# Estimates from a network trained on simulations for possibly hypothetical materials (not simulated directly)

[ML-r2SCAN] LaNiO₃ (Imma, orthorhombic), neutral oxygen vacancy (V_O), O-rich: formation energy = 2.09 eV
[ML-r2SCAN] Ta₅Al₃C₄ (P3m1, trigonal), neutral carbon vacancy (V_C), C-rich: formation energy = 1.19 eV
[ML-r2SCAN] Ba₃Sc₂Fe₂As₂O₅ (I4/mmm, tetragonal), neutral iron vacancy (V_Fe), Fe-rich: formation energy = 0.54 eV
[ML-r2SCAN+rVV10] Ag₂HgSnO₄ (I4̄2m, tetragonal), neutral mercury vacancy (V_Hg), Hg-rich: formation energy = 2.48 eV
[ML-HSE06+D3] Sr₂ZnSiS₅ (Cc, monoclinic), neutral sulfur vacancy (V_S), S-rich: formation energy = 2.68 eV
[ML-r2SCAN+rVV10] Tl₄BSe₃ (C2/m, monoclinic), neutral selenium vacancy (V_Se), Se-rich: formation energy = 1.99 eV
[ML-r2SCAN] MnTe₂O₄ (Fd3̄m, cubic), neutral oxygen vacancy (V_O), O-rich: formation energy = 2.79 eV
[ML-r2SCAN] Y₄RhCu₃ (P4/mmm, tetragonal), neutral copper vacancy (V_Cu), Cu-rich: formation energy = 0.71 eV
[ML-r2SCAN+rVV10] Ca₈Bi₃AsTe₂ (C2, monoclinic), neutral tellurium vacancy (V_Te), Te-rich: formation energy = 4.49 eV
[ML-r2SCAN] NiGeAsS (P3̄m1, trigonal), neutral germanium vacancy (V_Ge), Ge-rich: formation energy = 1.76 eV
[ML-HSE06+D3] Li₂Ge₂S₅ (P3̄m1, trigonal), neutral sulfur vacancy (V_S), S-rich: formation energy = 0.76 eV
[ML-r2SCAN] Ru₃IrS₈ (Immm, orthorhombic), neutral ruthenium vacancy (V_Ru), Ru-rich: formation energy = 2.58 eV
[ML-r2SCAN] BaAgSe₃ (P2₁/c, monoclinic), neutral silver vacancy (V_Ag), Ag-rich: formation energy = 0.53 eV
[ML-r2SCAN+U] NASICON-type MnTi₄(PO₄)₆, neutral titanium vacancy (V_Ti), Ti-rich: formation energy = 15.61 eV
[ML-r2SCAN] Sr3Y3TaSi2O14 (P321), neutral Si vacancy, Si-rich: formation energy = 12.63 eV
[ML-r2SCAN] LiV₇O₁₂ (P2₁/c, monoclinic), neutral oxygen vacancy (Vac_O), O-rich: formation energy = 4.95 eV
[ML-r2SCAN] Li₂PtIn (F4̄3m, cubic), neutral indium vacancy (V_In), In-rich: formation energy = 1.97 eV
[ML-r2SCAN] Mn3NdO6 (Cmmm), neutral Mn vacancy, Mn-rich: formation energy = 4.54 eV
[ML-r2SCAN] SrCaRu (C2/m), neutral Ca vacancy, Ca-rich: formation energy = 1.61 eV
[ML-r2SCAN] CaCrB₃ (P2₁/m, monoclinic), neutral calcium vacancy (V_Ca), Ca-rich: formation energy = 2.81 eV
[ML-r2SCAN] CsPaTeO₆ (Imma, orthorhombic), neutral oxygen vacancy (V_O), O-rich: formation energy = 2.61 eV
[ML-r2SCAN] ScPd2Sn (Fm-3m), neutral Sn vacancy, Sn-rich: formation energy = 2.39 eV
[ML-r2SCAN] Ba3Cu2Cd2As4 (P-3m1), neutral Cd vacancy, Cd-rich: formation energy = 0.67 eV
[ML-r2SCAN] Nd3Be3B12P2Au6 (Cmm2), neutral Nd vacancy, Nd-rich: formation energy = 4.54 eV